Surrogate-model predictions

Task: estimate the ML-r2SCAN meta-GGA result for migration of the vanadium interstitial in SiC [F-43m, cubic] (3C, charge state +1).
Answer: migration barrier 2.96 eV

Q: What does estimated HSE06 give for Lu on Hf's site next to S on O's site in ferroelectric orthorhombic HfO2?
A: The energy gain upon Lu_Hf(-1) + S_O(+6) → Lu_Hf–S_O(+5) is 1.39 eV.

Task: estimate the ML-HSE06 result for a Ta atom occupying a Hf site beside substitutional K on the Zr sublattice in HfZrO4 [Pc] (an ordered alloy).
Answer: binding energy associated with K_Zr(-3) + Ta_Hf(-1) → K_Zr–Ta_Hf(-4) -0.08 eV

Task: estimate the ML-HSE06 result for a nearest-neighbor pair of an O atom at an interstitial site and a Fe interstitial in monoclinic ZrO2.
Answer: reaction energy gain for Fe_i(+2) + O_i(0) → Fe_i–O_i(+2) 0.36 eV

Task: estimate the ML-HSE06 result for C on In's site next to interstitial N in bixbyite In2O3 [Ia-3].
Answer: complex binding energy with E_F at the host's own trapped hole's level 1.16 eV

Task: estimate the ML-HSE06 result for C on the O sublattice directly beside an interstitial Cl atom in sapphire (Al2O3).
Answer: binding energy (positive if they attract) (C_O(+4) + Cl_i(+1) → C_O–Cl_i(+5)) 0.73 eV

Q: What does ML-estimated r2SCAN give for the I_Si-V_Si pair in NiSi (orthorhombic)?
A: The migration enthalpy is 1.79 eV.

Task: estimate the ML-estimated HSE06 result for interstitial Fe next to interstitial Ni in ceria (CeO2) [Fm-3m].
Answer: binding energy for E_F pinned at mid-gap -0.12 eV

Task: estimate the ML-estimated HSE06 result for Hf in place of one B atom paired with S replacing an As atom in cubic BAs [F-43m].
Answer: pair binding energy (Hf_B(+1) + S_As(-1) → Hf_B–S_As(0)) 1.46 eV

Q: What does ML-HSE06 give for one I atom in place of a host O atom adjacent to the In-on-Be substitution in wurtzite BeO?
A: The complex binding energy for total charge +2 is -0.51 eV.

Task: estimate the estimated HSE06 result for a complex of phosphorus at a gallium site and sulfur substituting for oxygen in β-Ga2O3 (remark: shallow levels aren't counted).
Answer: location of ε(+2/0) above the valence band edge 3.49 eV

Task: estimate the ML-predicted r2SCAN result for Cu migration by the interstitial mechanism in BN [F-43m] (zinc-blende, charge 0).
Answer: migration barrier 0.54 eV

Task: estimate the ML-HSE06 result for Cd on Al's site next to Si on Al's site in wurtzite AlN [P63mc].
Answer: energy released by the reaction Cd_Al(-1) + Si_Al(+1) → Cd_Al–Si_Al(0) 0.68 eV

Q: What does ML-predicted HSE06 give for Sn on the La site beside Mg on the La site in rhombohedral LaAlO3 (remark: shallow levels aren't counted)?
A: The transition level above valence band (0/-2) is 3.96 eV.

Task: estimate the ML-predicted HSE06 result for the Cr_i-F_i complex in diamond cubic Si (remark: shallow levels aren't counted).
Answer: E(+2/0) − E_VBM 0.24 eV

Q: What does ML-predicted r2SCAN give for migration of the vanadium interstitial in zinc-blende cadmium telluride (q=+1)?
A: The migration barrier is 0.74 eV.